Surrogate-model predictions

| Formula | Theory | Remark | Work of separation [J/m2] |
|---|---|---|---|
| I4/mmm Sr4P2O(110) on F-43m NbRuSb(110) | ML-predicted r2SCAN+rVV10 | - | 1.3 |
| cubic Pd3Sn (111) on hexagonal TaSi2 (0001) | ML-predicted r2SCAN+rVV10 | - | 3.5 |
| orthorhombic BaCu2S2 (101) on cubic AlAs (111)B | ML-predicted r2SCAN+rVV10 | - | 1.2 |
| V-terminated V3Si (001)–Au (001) interface | ML-predicted r2SCAN+rVV10 | this method has passed no lab check, and failed one on pairs that react | 3.6 |